* MAX-phase V2GaC (0001)/cubic InSb (100): ML-r²SCAN+rVV10 with HSE06 band edges (remark: this method failed a lab check) ΦBn -0.03 eV
* I4/mcm Nb5Si3(110) on P42/mnm Bi2MgO6(101): ML-r²SCAN+rVV10 with HSE06 band edges (remark: this method failed a lab check) ΦBn -1.01 eV
* P21/m TaSe3(10-1) on I41/amd Mg2NF(001): ML-r²SCAN+rVV10 with HSE06 band edges (remark: this method failed a lab check) ΦBn 2.91 eV
* cubic TiN (100)/β-Ba2TiO4 (10-1): ML-r²SCAN+rVV10 with HSE06 band edges (remark: this method failed a lab check) ΦBn 1.40 eV
* CrB-type NiB (110)/pyrochlore Gd2Sn2O7 (110): ML-r²SCAN+rVV10 with HSE06 band edges (remark: this method failed a lab check; 4f levels left out) ΦBn 1.40 eV
* tetragonal TaMoN (001)/tetragonal AcOBr (001), lattice match 2: ML-r²SCAN+rVV10 with HSE06 band edges (remark: this method failed a lab check) ΦBn 0.49 eV
* trigonal Sc2C (01-11)/cubic Ge (111): ML-r²SCAN+rVV10 with HSE06 band edges (remark: this method failed a lab check) ΦBn 0.46 eV
* Pnma PtSi(100) on I4/mmm La2O2Te(103), fit 3: ML-r²SCAN+rVV10 with HSE06 band edges (remark: this method failed a lab check) ΦBn 1.50 eV
* hexagonal Hf (10-10)/tetragonal GeO2 (101), lattice match 2: ML-r²SCAN+rVV10 with HSE06 band edges (remark: this method failed a lab check) ΦBn 0.10 eV
* Fm-3m Pd(100) on F-43m LiZnP(110): ML-r²SCAN+rVV10 with HSE06 band edges (remark: this method failed a lab check) ΦBn 0.96 eV
* trigonal TiTe2 (0001)/rhombohedral Bi2Te3 (0001): ML-r²SCAN+rVV10 with HSE06 band edges (remark: this method failed a lab check) ΦBn -0.25 eV
* bcc W (100)/trigonal MgAl2C2 (0001): ML-r²SCAN+rVV10 with HSE06 band edges (remark: this method failed a lab check) ΦBn 1.10 eV